Neural-network predictions.

compound; symmetry; case; functional; remark; result
Hf2N2S; P-3m1; niobium-for-hafnium substitution (NbHf), in the growth that favours it most; ML-r²SCAN with HSE06 band edges; further charges may be stable; ΔH_f (E_F = E_VBM + E_g/2) 0.54 eV
(110)-oriented Na3Pu2Se6Y surface; C2/m; -; ML-r²SCAN+rVV10; -; surface formation energy 0.73 J/m2
CoLiO2; P63/mmc; -; ML-HSE06; -; estimated band-gap energy 4.15 eV
cubic Cu(111) contact on cubic BeTe(111)A, lattice match 4; -; -; ML-r²SCAN+rVV10 with HSE06 band edges; this method failed a lab check; barrier height Φ_Bn 1.47 eV
Au2CaGeS5Sn2; P21/m; -; ML-HSE06; -; estimated band-gap energy 0.95 eV
cubic LaZn(110) contact on cubic AgBr(100); -; -; ML-r²SCAN+rVV10 with HSE06 band edges; this method failed a lab check; barrier height Φ_Bn 0.18 eV
HfS2; P-3m1; interstitial lithium atom (Li_i); ML-r²SCAN+rVV10 with HSE06 band edges; further charges may be stable; (0/+) defect level above the top of the valence band 1.84 eV
CaY3Te4; Cmmm; -; ML-r²SCAN+rVV10; -; bulk modulus K 61 GPa
PdSn3/Si(100) contact, with interfacial H; -; -; ML-r²SCAN with HSE06 band edges; this method failed a lab check; barrier height Φ_Bn 0.58 eV
CaK4Se3; Cmcm; -; ML-r²SCAN; -; hole effective mass 4.7 m0
LuN3Zr2; Immm; -; ML-r²SCAN; -; heat of formation -1.98 eV per atom
CaO12Pd3V4; R-3; -; ML-HSE06; -; estimated band-gap energy 0.73 eV
Ga19P4Sb15; R3; aluminum-for-phosphorus substitution (AlP); ML-r²SCAN+rVV10 with HSE06 band edges; further charges may be stable; acceptor ionization energy (-/0) 0.08 eV
non-crystalline Hf22.5Mg6In4.9Zn4.1O62.5; -; -; ML-r²SCAN+rVV10; a learned potential made the glass; elastic modulus (E) 135 GPa
As2HfMnSr; I-4m2; -; ML-HSE06; -; estimated band-gap energy 0.00 eV
H4I2N4O10Pb; P21; -; ML-r²SCAN+rVV10; without LO-TO splitting; highest optical phonon frequency at Γ 3525 cm^-1
crystalline MoZr/a-ZrO2; -; -; ML-r²SCAN; a learned potential made the glass; unrelaxed work of separation 3.94 J/m2
BaIn2O2Te2; Cccm; -; ML-r²SCAN and r²SCAN+rVV10; -; static ε_r 12.1
CdCu8Mg15O24; C2; -; ML-r²SCAN+U; -; bulk modulus K 162 GPa
Na2HPO3·5H2O; Pmn21; -; ML-r²SCAN and r²SCAN+rVV10; -; static ε_r 4.77
crystalline TcN on amorphous Al2O3; -; -; ML-r²SCAN; a learned potential made the glass; unrelaxed work of separation 1.65 J/m2
Au3Sb4Y3; I-43d; carbon-for-antimony substitution (CSb), in the growth that favours it most; ML-r²SCAN with HSE06 band edges; further charges may be stable; ΔH_f (E_F = E_VBM + E_g/2) 4.24 eV
non-crystalline germanium-arsenic-tellurium-selenium (31 at.% Ge, 11 at.% As, 10 at.% Te and 48 at.% Se); -; -; ML-r²SCAN with HSE06's shift; "a learned potential made the glass; this method failed a lab check"; estimated optical band gap (Tauc) 1.14 eV
Ca3Mg3Al12P16; P3m1; -; ML-r²SCAN; -; estimated band-gap energy 1.35 eV